Estimates, from a fitted model

# ML-estimated band gap [eV]; ML-estimated static permittivity; ML-estimated atomic volume [Å³]; ML-estimated heat conductivity [W/m·K]; ML-estimated modulus of compression [gigapascals]
Na2SrSiO4 5.53 9.5 13.38 2.04 75
CsH3(SeS3)2 2.58 7.3 22.6 0.94 10.7
Cs0.95Ag0.05CeCdSe3 [Cmcm] 2.34 10.5 32.8 0.82 24.3
Ca2Cu2TeBr2O6 1.98 8.7 16.58 2.38 51
Li2Ge(IO3)6 4.15 10.7 14.27 1.15 32.7
Cu2Zn0.67Mg0.33SnS4 1.48 10.2 20.2 2.51 71
Al0.3Ga0.7CrO3 (aluminum gallium chromium oxide) 3.23 14.0 9.72 4.41 216
Ca3Cu2(ClSe2)2 1.65 13.1 22.7 1.17 43.0
PtSe (platinum selenide) 0.76 14.6 20.7 11.3 104
Y3B3PbS10 2.39 15.9 20.2 1.20 57
Ba2GdInS5 (barium gadolinium indium sulfide) [Cmc21] 2.89 15.2 26.4 0.96 51
Ti0.55Fe2.45O4 (titanium iron oxide) [Fd-3m] 1.17 20.4 10.79 3.71 164
PrAl3B4O12 6.93 10.4 9.19 6.1 181
Ba3Li2(SnSe4)2 1.91 13.0 28.5 0.76 30.1
Ni3Ag2Ge2Se8 0.80 16.3 20.9 0.60 56
CsYSe2 (cesium yttrium selenide) 3.16 10.9 32.1 1.79 38.8
Fe0.99Pd0.01PH4O6 2.83 8.2 9.25 3.11 55
Rb2Hg3I8 (rubidium mercury iodide) 2.53 11.0 43.4 0.290 11.2
TaNiHO3 2.04 17.1 9.82 2.40 146
Cs0.9Rb0.1LuS2 3.82 10.8 27.8 1.85 47.5
Mg0.51TeCd0.49 [F-43m] 2.36 8.7 33.1 2.75 39.3
Ge0.2Sr0.8S 2.83 15.0 25.9 1.60 52
Tm2Tl2Bi4Sb2S15 1.09 60 24.8 0.56 39.2
K2AgBi0.98In0.02I6 1.82 12.7 41.0 0.293 17.4
Sn2SbSe0.45S1.55I3 1.55 34.7 33.1 0.467 20.5
AuEu3O7V 1.95 17.6 13.61 2.41 139
AgAl0.74Ga0.26Te2 (silver aluminum gallium telluride) 1.90 9.6 29.6 0.86 43.0
Sc0.4Tm0.6AlO3 6.41 16.0 10.01 4.18 202
TbAgSe2 (terbium silver selenide) [I41md] 1.60 16.5 24.7 0.91 57
KEuGeSe4 1.39 10.7 28.8 0.96 24.3
Ba2As0.92Sb1.08S5 1.93 18.1 27.6 0.71 30.4
SrMgSnS4 2.64 9.8 25.1 1.19 39.6